Estimated by a model fitted to DFT

1. R-3m CdCN2(01-12) on P42/mnm TiO2(101): surrogate r²SCAN+rVV10 W_sep 0.7 J/m^2
2. P63/mmc MoSe2(0001) on R-3 CrGeTe3(0001): surrogate r²SCAN+rVV10 W_sep 0.28 J/m^2
3. tetragonal Mo2N(001)/cubic TiCoSb(100): surrogate r²SCAN+rVV10 (remark: this method failed a lab check: work of separation) W_sep 2.93 J/m^2
4. orthorhombic Nb2B3(010)/trigonal HfSe2(0001): surrogate r²SCAN+rVV10 (remark: this method failed a lab check: work of separation) W_sep 1.6 J/m^2
5. cubic AgBr(100)/tetragonal Pb2ZrTiO6(110) [perovskite (100)]: surrogate r²SCAN+rVV10 W_sep 0.92 J/m^2
6. P63/mcm Ti5Si3(0001) on Pm-3m VTc(111): surrogate r²SCAN+rVV10 W_sep 5.6 J/m^2
7. rhombohedral RbHoS2(10-14)/cubic Na3OCl(110): surrogate r²SCAN+rVV10 W_sep 0.61 J/m^2
8. Pm-3m YMg(110) on Pmc21 AlGaN2(100) [wurtzite (11-20)]: surrogate r²SCAN+rVV10 (remark: this method failed a lab check: work of separation) W_sep 2.5 J/m^2
9. cubic MgSc2S4(110)/cubic ScNiSb(110): surrogate r²SCAN+rVV10 W_sep 1.61 J/m^2
10. orthorhombic Au2O3(110)/rhombohedral NaYS2(10-14): surrogate r²SCAN+rVV10 W_sep 2.54 J/m^2
11. tetragonal MoSi2(001)/orthorhombic Cu3Sn(100): surrogate r²SCAN+rVV10 W_sep 2.32 J/m^2
12. cubic ScAl3(110)/cubic Mg2Sn(111): surrogate r²SCAN+rVV10 (remark: this method failed a lab check: work of separation) W_sep 1.41 J/m^2